Calculated results with some random noise added

rutile germanium oxide, As–As complex (As_Ge–As_Ge); approximate HSE06; pairing energy for neutral defects (positive means attraction) 0.43 eV
zinc blende ZnTe, P–P complex (P_Te–P_Te); approximate HSE06; pairing energy for E_F at midgap (positive means attraction) -0.31 eV
low quartz (silicon(IV) oxide), B–C complex (B_Si–C_Si); approximate HSE06; pairing energy for (B_Si–C_Si)⁰ from B_Si⁰ + C_Si⁰ (positive means attraction) 1.33 eV
elemental silicon-I, Ge–Pt complex (Ge_Si–Pt_Si); approximate HSE06; pairing energy for (Ge_Si–Pt_Si)⁺ from Ge_Si⁰ + Pt_Si⁺ (positive means attraction) -0.07 eV
monoclinic HfO2 (P21/c), Sn on Hf's site next to interstitial N; approximate HSE06 (remark: N_i can rearrange into a lower defect); pairing energy for (Sn_Hf–Nᵢ)⁺ from Sn_Hf⁰ + Nᵢ⁺ (positive means attraction) 0.54 eV
wurtzite gallium mononitride, Fe–P complex (Fe_Ga–P_N); approximate HSE06; pairing energy for (Fe_Ga–P_N)⁺ from Fe_Ga⁰ + P_N⁺ (positive means attraction) 1 eV
α-aluminium oxide, Ga–Y complex (Ga_Al–Y_Al); approximate HSE06; pairing energy for (Ga_Al–Y_Al)⁺ from Ga_Al⁰ + Y_Al⁺ (positive means attraction) 0.11 eV
Si2N2O (Cmc21), C on N's site next to C on N's site; approximate HSE06; pairing energy for (C_N–C_N)²⁺ from C_N⁺ + C_N⁺ (positive means attraction) 1.06 eV
hafnon (hafnium(IV) silicate), Y–Y complex (Y_Hf–Y_Hf); approximate HSE06; pairing energy for (Y_Hf–Y_Hf)⁻ from Y_Hf⁻ + Y_Hf⁰ (positive means attraction) 0.6 eV
diamond-cubic germanium, As–C complex (As_Ge–C_Ge); approximate HSE06; pairing energy for neutral defects (positive means attraction) 0.53 eV
zinc blende Si₀.₅Ge₀.₅ (F-43m), As–As complex (As_Si–As_Si), atomically ordered alloy; approximate HSE06 (remark: As_Si–As_Si can rearrange into a lower defect); pairing energy for E_F at the CBM (positive means attraction) -0.46 eV
baddeleyite (zirconium oxide), La–N complex (La_Zr–N_O); approximate HSE06 (remark: the host may rearrange around La_Zr–N_O(+6); La_Zr–N_O(+6) may not be converged; the host may rearrange around La_Zr(+1)); pairing energy for (La_Zr–N_O)⁶⁺ from La_Zr⁺ + N_O⁵⁺ (positive means attraction) 1.57 eV
B4 zinc monoxide, F–N complex (F_O–N_O); approximate HSE06 (remark: F_O–N_O(+5) has rearranged away from the named sites; F_O–N_O(+5) may not be converged; the host may rearrange around N_O(+3)); pairing energy for E_F at the VBM (positive means attraction) -1.18 eV
bixbyite In2O3 (Ia-3), Ga on In's site next to Hf on In's site; approximate HSE06; pairing energy for E_F at midgap (positive means attraction) 0.24 eV
rutile tin(IV) oxide, Sb–Zn complex (Sb_Sn–Zn_Sn); approximate HSE06; pairing energy for (Sb_Sn–Zn_Sn)⁺ from Sb_Sn⁺ + Zn_Sn⁰ (positive means attraction) 0.48 eV
2H-molybdenum(IV) sulfide (P6₃/mmc), W–vacancy complex (W_Mo–V_Mo); approximate HSE06; pairing energy for (W_Mo–V_Mo)²⁻ from W_Mo⁰ + V_Mo²⁻ (positive means attraction) -0.31 eV
beta-gallia (C2/m), Cl–N complex (Cl_O–N_O); approximate HSE06; pairing energy for neutral defects (positive means attraction) 2.54 eV
rhombohedral LaAlO3 (R-3c), Ca on La's site next to a vacancy of Al; approximate HSE06 (remark: the host may rearrange around Ca_La–v_Al(+1); a lower state of Ca_La–v_Al(+1) may be missing; the host may rearrange around v_Al(+2); a lower state of v_Al(+2) may be missing); pairing energy for (Ca_La–V_Al)⁺ from Ca_La⁻ + V_Al²⁺ (positive means attraction) 1.45 eV
zinc blende indium monophosphide (F-43m), N–Si complex (N_P–Si_In); approximate HSE06; pairing energy for E_F at the CBM (positive means attraction) -0.44 eV
4H-carborundum (P6₃mc), Al–C complex (Al_Si–Cᵢ); approximate HSE06; pairing energy for neutral defects (positive means attraction) 2.62 eV
2H-tungsten(IV) selenide, Mo–H complex (Mo_W–Hᵢ); approximate HSE06; pairing energy for (Mo_W–Hᵢ)⁰ from Mo_W⁰ + Hᵢ⁰ (positive means attraction) 0.54 eV
cubic Sc2O3 (Ia-3), Al on Sc's site next to N on O's site; approximate HSE06; pairing energy for E_F at midgap (positive means attraction) 0.15 eV
hexagonal lanthanum(III) oxide (P-3m1), Zr–O complex (Zr_La–Oᵢ); approximate HSE06; pairing energy for (Zr_La–Oᵢ)²⁺ from Zr_La⁺ + Oᵢ⁺ (positive means attraction) 0.33 eV
wurtzite aluminium nitride, Ca–Zn complex (Ca_Al–Zn_Al); approximate HSE06; pairing energy for (Ca_Al–Zn_Al)⁻ from Ca_Al⁰ + Zn_Al⁻ (positive means attraction) 0.29 eV